ML estimates (not first-principles results):

Calculations on β-Al1.25In0.25Ga0.5O3/β-In1.5Ga0.5O3 on β-Ga2O3(−201) with an ML model of a dielectric-dependent hybrid+SOC (remark: this method failed a lab check) yield a conduction band offset (β-In1.5Ga0.5O3 relative to β-Al1.25In0.25Ga0.5O3) of -1.5 eV.
With an ML model of a dielectric-dependent hybrid+SOC, we obtain for the SrSnxTi1−xO3 (x = 0.25)/Sr0.5Pb0.5Hf0.5Ti0.5O3 interface, coherently strained to (001)-oriented SrTiO3 (remark: this method failed a lab check) a conduction band offset (Sr0.5Pb0.5Hf0.5Ti0.5O3 relative to SrSn0.25Ti0.75O3) of 0.6 eV.
Calculations on the NaTaxSb1−xO3 (x = 0.5)/NaNbO3 interface, coherently strained to (001)-oriented Sr0.5Ca0.5GeO3 with an ML model of a dielectric-dependent hybrid+SOC (remark: this method failed a lab check) yield a conduction band offset (NaNbO3 relative to NaTa0.5Sb0.5O3) of -1.5 eV.
With an ML model of a dielectric-dependent hybrid+SOC, we obtain for YScO3/SrSn0.5Ti0.5O3 on KTaO3(001) (remark: this method failed a lab check) a conduction band offset (SrSn0.5Ti0.5O3 relative to YScO3) of -1.6 eV.
With an ML model of a dielectric-dependent hybrid+SOC, we obtain for the PbSnO3/NaSbO3 interface, coherently strained to (001)-oriented K0.5Ag0.5TaO3 (remark: this method failed a lab check) a conduction band offset (NaSbO3 relative to PbSnO3) of -1.5 eV.
With an ML model of a dielectric-dependent hybrid+SOC, we obtain for the β-(AlxIn1−x)2O3 (x = 0.75)/β-(InxGa1−x)2O3 (x = 0.125) interface, coherently strained to (001)-oriented β-Ga2O3 (remark: this method failed a lab check) a conduction band offset (β-In0.25Ga1.75O3 relative to β-Al1.5In0.5O3) of -0.9 eV.
Calculations on PbTiO3/CaZr0.5Ti0.5O3 on AgNbO3(001) with an ML model of a dielectric-dependent hybrid+SOC (remark: this method failed a lab check) yield a conduction band offset (CaZr0.5Ti0.5O3 relative to PbTiO3) of 1.0 eV.
With an ML model of a dielectric-dependent hybrid+SOC, we obtain for the β-Al1.5In0.25Ga0.25O3/β-AlGaO3 interface, coherently strained to (010)-oriented β-Al0.5In0.25Ga1.25O3 (remark: this method failed a lab check) a conduction band offset (β-AlGaO3 relative to β-Al1.5In0.25Ga0.25O3) of 0.1 eV.
Calculations on KNbO3/K0.5Ag0.5SbO3 on K0.5Na0.5NbO3(001) with an ML model of a dielectric-dependent hybrid+SOC (remark: this method failed a lab check) yield a conduction band offset (K0.5Ag0.5SbO3 relative to KNbO3) of -1.4 eV.
With an ML model of a dielectric-dependent hybrid+SOC, we obtain for the β-AlInxGa1−xO3 (x = 0.25)/β-Y0.25Sc0.25Ga1.5O3 interface, coherently strained to (−201)-oriented β-Al1.5In0.5O3 (remark: this method failed a lab check) a conduction band offset (β-Y0.25Sc0.25Ga1.5O3 relative to β-AlIn0.25Ga0.75O3) of -0.2 eV.
Calculations on the Sr0.5Pb0.5Zr0.5Sn0.5O3/LaGaxY1−xO3 (x = 0.25) interface, coherently strained to (001)-oriented BaSn0.25Ti0.75O3 with an ML model of a dielectric-dependent hybrid+SOC (remark: this method failed a lab check) yield a conduction band offset (LaGa0.25Y0.75O3 relative to Sr0.5Pb0.5Zr0.5Sn0.5O3) of 1.7 eV.
With an ML model of a dielectric-dependent hybrid+SOC, we obtain for the β-AlGaO3/β-AlxIn1−xGaO3 (x = 0.75) interface, coherently strained to (010)-oriented β-AlIn0.5Ga0.5O3 (remark: this method failed a lab check) a conduction band offset (β-Al0.75In0.25GaO3 relative to β-AlGaO3) of -0.5 eV.
Calculations on the β-AlInxGa1−xO3 (x = 0.25)/β-Al0.5In0.25Ga1.25O3 interface, coherently strained to (−201)-oriented β-Ga2O3 with an ML model of a dielectric-dependent hybrid+SOC (remark: this method failed a lab check) yield a conduction band offset (β-Al0.5In0.25Ga1.25O3 relative to β-AlIn0.25Ga0.75O3) of -0.4 eV.
With an ML model of a dielectric-dependent hybrid+SOC, we obtain for the β-(AlxGa1−x)2O3 (x = 0.75)/β-Al1.25In0.25Ga0.5O3 interface, coherently strained to (001)-oriented β-Al0.75Ga1.25O3 (remark: this method failed a lab check) a conduction band offset (β-Al1.25In0.25Ga0.5O3 relative to β-Al1.5Ga0.5O3) of -0.7 eV.
With an ML model of a dielectric-dependent hybrid+SOC, we obtain for the Sr0.5Pb0.5Ti0.25Ge0.75O3/PbHfO3 interface, coherently strained to (001)-oriented KNbO3 (remark: this method failed a lab check) a conduction band offset (PbHfO3 relative to Sr0.5Pb0.5Ti0.25Ge0.75O3) of 0.0 eV.
With an ML model of a dielectric-dependent hybrid+SOC, we obtain for PbHfO3/SrSnO3 on CaSnO3(001) (remark: this method failed a lab check) a conduction band offset (SrSnO3 relative to PbHfO3) of -0.1 eV.